Predictions of a model fitted to DFT.

We ran ML-r²SCAN with HSE06's shift on Nb16.5Ge14.1O69.4 glass (remark: a learned potential made the glass; this method failed a lab check) and found that its estimated Tauc gap is 4.54 eV.

We ran ML-r²SCAN with HSE06's shift on amorphous N59Bi33Zr8 oxide (remark: a learned potential made the glass; this method failed a lab check) and found that its estimated Tauc gap is 3.94 eV.

We ran ML-r²SCAN with HSE06's shift on amorphous Nb96B4 oxide (remark: a learned potential made the glass; this method failed a lab check) and found that its estimated Tauc gap is 4.14 eV.

We ran ML-r²SCAN with HSE06's shift on amorphous Bi45Y41La14 oxide (remark: a learned potential made the glass; this method failed a lab check) and found that its estimated Tauc gap is 3.35 eV.

We ran ML-r²SCAN with HSE06's shift on tin-selenium glass (16 at.% Sn and 84 at.% Se) (remark: a learned potential made the glass; this method failed a lab check) and found that its estimated Tauc gap is 1.31 eV.

When Si21.1La19.5O35N24.3 glass is calculated with ML-r²SCAN with HSE06's shift (remark: a learned potential made the glass; this method failed a lab check), the estimated Tauc gap is 4.06 eV.

When amorphous Ta67Zr20Hf9Si4 oxide is calculated with ML-r²SCAN with HSE06's shift (remark: a learned potential made the glass; this method failed a lab check), the estimated Tauc gap is 4.76 eV.

We ran ML-r²SCAN with HSE06's shift on Al27.6Si6P3.7O62.7 glass (remark: a learned potential made the glass; this method failed a lab check) and found that its estimated Tauc gap is 6.09 eV.

When Al16.7Si14.5B5.9O62.9 glass is calculated with ML-r²SCAN with HSE06's shift (remark: a learned potential made the glass; this method failed a lab check), the estimated Tauc gap is 6.53 eV.

When niobium-phosphorus-tellurium glass (33 at.% Nb, 11 at.% P and 56 at.% Te) is calculated with ML-r²SCAN with HSE06's shift (remark: a learned potential made the glass; this method failed a lab check), the estimated Tauc gap is 1.29 eV.

We ran ML-r²SCAN with HSE06's shift on amorphous P18Ge7Sb75 (remark: a learned potential made the glass; this method failed a lab check) and found that its estimated Tauc gap is 0.27 eV.

When calcium-yttrium-silicon glass (29 at.% Ca, 23 at.% Y and 48 at.% Si) is calculated with ML-r²SCAN with HSE06's shift (remark: a learned potential made the glass; this method failed a lab check), the estimated Tauc gap is 2.31 eV.

When aluminum-antimony-tellurium-selenium glass (25 at.% Al, 30 at.% Sb, 33 at.% Te and 12 at.% Se) is calculated with ML-r²SCAN with HSE06's shift (remark: a learned potential made the glass; this method failed a lab check), the estimated Tauc gap is 0.91 eV.

When tin-tellurium glass (7 at.% Sn and 93 at.% Te) is calculated with ML-r²SCAN with HSE06's shift (remark: a learned potential made the glass; this method failed a lab check), the estimated Tauc gap is 0.34 eV.

We ran ML-r²SCAN with HSE06's shift on hafnium-silicon-arsenic-tellurium glass (8 at.% Hf, 24 at.% Si, 16 at.% As and 52 at.% Te) (remark: a learned potential made the glass; this method failed a lab check) and found that its estimated Tauc gap is 1.07 eV.

When hafnium-antimony-selenium glass (35 at.% Hf, 31 at.% Sb and 34 at.% Se) is calculated with ML-r²SCAN with HSE06's shift (remark: a learned potential made the glass; this method failed a lab check), the estimated Tauc gap is 1.64 eV.

We ran ML-r²SCAN with HSE06's shift on Ti30.2La3.7O66 glass (remark: a learned potential made the glass; this method failed a lab check) and found that its estimated Tauc gap is 4.07 eV.

When Zr25.8Si12.7O30.8N30.8 glass is calculated with ML-r²SCAN with HSE06's shift (remark: a learned potential made the glass; this method failed a lab check), the estimated Tauc gap is 3.34 eV.

When amorphous Si66P21Al13 oxide is calculated with ML-r²SCAN with HSE06's shift (remark: a learned potential made the glass; this method failed a lab check), the estimated Tauc gap is 7.54 eV.

We ran ML-r²SCAN with HSE06's shift on B35.2Al6.2O51.6N7 glass (remark: a learned potential made the glass; this method failed a lab check) and found that its estimated Tauc gap is 6.21 eV.

When antimony-tellurium-sulfur glass (52 at.% Sb, 18 at.% Te and 30 at.% S) is calculated with ML-r²SCAN with HSE06's shift (remark: a learned potential made the glass; this method failed a lab check), the estimated Tauc gap is 0.67 eV.

When Al34.4Mg7O58.6 glass is calculated with ML-r²SCAN with HSE06's shift (remark: a learned potential made the glass; this method failed a lab check), the estimated Tauc gap is 5.28 eV.

When Sn27.5Zn3.9Ga3.9O64.7 glass is calculated with ML-r²SCAN with HSE06's shift (remark: a learned potential made the glass; this method failed a lab check), the estimated Tauc gap is 2.22 eV.

When manganese-germanium-tellurium-selenium glass (7 at.% Mn, 4 at.% Ge, 4 at.% Te and 85 at.% Se) is calculated with ML-r²SCAN with HSE06's shift (remark: a learned potential made the glass; this method failed a lab check), the estimated Tauc gap is 1.31 eV.